A fitted model's guesses for known or invented materials (not simulated directly)

ML-r2SCAN meta-GGA run on AsBiF6 (R-3, no. 148) finished: ε_elec from r2SCAN = 2.91
ML-HSE06 hybrid DFT run on AgAlTiO4 (I-4, no. 82) finished: electronic dielectric constant = 3.09
ML-r2SCAN meta-GGA run on AgLiHfO3 (C2/c, no. 15) finished: ε_elec from r2SCAN = 4.43
ML-r2SCAN meta-GGA run on C11H16Cl3N3OV (P21, no. 4) finished: electronic dielectric constant = 2.82
ML-r2SCAN meta-GGA run on SnF3 (Fm-3m, no. 225) finished: ε_elec from r2SCAN = 2.40
ML-HSE06 hybrid DFT run on Ac2Mg3Ga3CoO10 (Pc, no. 7) finished: electronic dielectric constant = 3.93
ML-r2SCAN meta-GGA run on K2Na2Eu4Nb4P2O23 (P21, no. 4) finished: electronic dielectric constant = 3.99
ML-r2SCAN meta-GGA run on Hf2Ti4Sn3Ge3O24 (Pc) finished: ε_elec from r2SCAN = 4.85
ML-r2SCAN meta-GGA run on In7S10 (R32, no. 155) finished: electronic dielectric constant = 5.26
ML-DFT-LDA run on Al17Co2Sn8SbO38 (P1, no. 1) finished: electronic dielectric constant = 3.71
ML-HSE06 hybrid DFT run on Ra(OH)Cl (C2/m) finished: electronic dielectric constant = 2.75
ML-r2SCAN meta-GGA run on NaBaNdWO6 (F-43m, no. 216) finished: electronic dielectric constant = 4.27
ML-HSE06 hybrid DFT run on Ca2H6BaN8Se4 (C2/c, no. 15) finished: electronic dielectric constant = 4.13
ML-HSEsol run on strontium monoselenide (Fm-3m, no. 225) finished: electronic dielectric constant = 4.67
ML-r2SCAN meta-GGA run on Pr2Nb2O7Cl2 (C2/m, no. 12) finished: electronic dielectric constant = 4.75
ML-r2SCAN meta-GGA run on K6La2HfTi18O44 (P-3m1) finished: ε_elec from r2SCAN = 4.73